Machine-learning estimates, not calculations

With estimated r2SCAN+rVV10, we obtain for Ag(111) deposited on Al₂O₃(112̄0) (corundum structure) (remark: this method failed a lab check: a work of adhesion's change between two substrates) a work of separation W_sep of 0.7 J/m2. With estimated r2SCAN+rVV10, we obtain for Zr₅Al₃C(101̄0)/SrHg(100) a work of separation W_sep of 2.2 J/m2. Calculations on Sr(001) deposited on Al-terminated AlB₂(0001) (aluminium diboride structure) with estimated r2SCAN+rVV10 (remark: this method has passed no lab check, and failed one on pairs that react) yield a work of separation W_sep of 1.4 J/m2. With estimated r2SCAN+rVV10, we obtain for ThNi₂(101̄0)/Ta₃AlC₂(0001) a work of separation W_sep of 5.1 J/m2. Calculations on Im-3m Cs(111) on R-3m B(10-11) with estimated r2SCAN+rVV10 (remark: this method failed a lab check: work of separation) yield a work of separation W_sep of 1 J/m2. With estimated r2SCAN+rVV10, we obtain for P43212 SiO2(001) on P-3m1 Rb2PtC2(10-10) a work of separation W_sep of 0.9 J/m2. Calculations on NaScO₂(0001)/YCuO₂(112̄0) with estimated r2SCAN+rVV10 yield a work of separation W_sep of 1.2 J/m2. With estimated r2SCAN+rVV10, we obtain for Im-3m Li(100) on P63/mmc Hf3Al3C5(0001) a work of separation W_sep of 1.7 J/m2. With estimated r2SCAN+rVV10, we obtain for Sr₃BiN(110)/cubic GeTe(110) a work of separation W_sep of 0.8 J/m2. With estimated r2SCAN+rVV10, we obtain for Zn(0001)/Ru₇B₃(112̄0) a work of separation W_sep of 3.6 J/m2. Calculations on Sn(100)/ZrOS(110) with estimated r2SCAN+rVV10 (remark: this method failed a lab check: work of separation) yield a work of separation W_sep of 0.6 J/m2. With estimated r2SCAN+rVV10, we obtain for Cu₂SnTe₃(010)/Pt₂Ge₃(100) a work of separation W_sep of 1.5 J/m2. With estimated r2SCAN+rVV10, we obtain for Al₃Sc(111) deposited on MgTiO₃(0001) (ilmenite structure) (remark: this method failed a lab check: a work of adhesion's change between two substrates) a work of separation W_sep of 1 J/m2. Calculations on Na(110) deposited on Y₂Si₂O₇(110) (thortveitite structure) with estimated r2SCAN+rVV10 (remark: this method failed a lab check: a work of adhesion's change between two substrates) yield a work of separation W_sep of 0.6 J/m2. With estimated r2SCAN+rVV10, we obtain for hexagonal GaN(112̄0)/CaHBr(001) a work of separation W_sep of 0.6 J/m2. Calculations on Ti₂C(100)/CaTe(100) with estimated r2SCAN+rVV10 (remark: this method failed a lab check: work of separation) yield a work of separation W_sep of 1 J/m2. With estimated r2SCAN+rVV10, we obtain for BeAl₂O₄(100)/AgAlSe₂(110) a work of separation W_sep of 2 J/m2. With estimated r2SCAN+rVV10, we obtain for YSi(111)/MoSe₂(0001) (remark: this method failed a lab check: work of separation) a work of separation W_sep of 0.6 J/m2. Calculations on In₄Sn₃O₁₂(001)/MnTe(101̄2) with estimated r2SCAN+rVV10 yield a work of separation W_sep of 1.5 J/m2. Calculations on Nb₅Si₃(101)/Ti(0001) with estimated r2SCAN+rVV10 yield a work of separation W_sep of 4.5 J/m2. With estimated r2SCAN+rVV10, we obtain for GaS(0001)/MgGeAs₂(100) a work of separation W_sep of 0.3 J/m2. Calculations on Ir₂P(100)/Ir(111) with estimated r2SCAN+rVV10 yield a work of separation W_sep of 5.2 J/m2. With estimated r2SCAN+rVV10, we obtain for ZrSi(001)/MoGe₂(001) a work of separation W_sep of 2.8 J/m2. With estimated r2SCAN+rVV10, we obtain for SrTiO₃(110)/K₂PdCl₆(110) a work of separation W_sep of 0.4 J/m2. Calculations on Fm-3m Ca(110) on P-3m1 Ta2C(01-11) with estimated r2SCAN+rVV10 yield a work of separation W_sep of 1.9 J/m2. Calculations on AuSn(0001)/Ti₄O₅(101) with estimated r2SCAN+rVV10 yield a work of separation W_sep of 2.8 J/m2. With estimated r2SCAN+rVV10, we obtain for LaSb(100)/V₃Ge(100) a work of separation W_sep of 2.5 J/m2. Calculations on Be(0001) on BaWO4(001) (scheelite structure) with estimated r2SCAN+rVV10 (remark: this method failed a lab check: a work of adhesion's change between two substrates) yield a work of separation W_sep of 0.5 J/m2. Calculations on Au(001) deposited on YB₂(101̄1) (aluminium diboride structure) with estimated r2SCAN+rVV10 (remark: this method has passed no lab check, and failed one on pairs that react) yield a work of separation W_sep of 2.9 J/m2. Calculations on Pm-3m Cu3Au(110) on R-3 BiI3(01-12) with estimated r2SCAN+rVV10 (remark: this method failed a lab check: work of separation) yield a work of separation W_sep of 1.1 J/m2. With estimated r2SCAN+rVV10, we obtain for BaMg₂Bi₂(101̄1)/ZnCl₂(100) a work of separation W_sep of 0.8 J/m2. With estimated r2SCAN+rVV10, we obtain for YH₂(111)/Nb₃Te(111) a work of separation W_sep of 2.1 J/m2.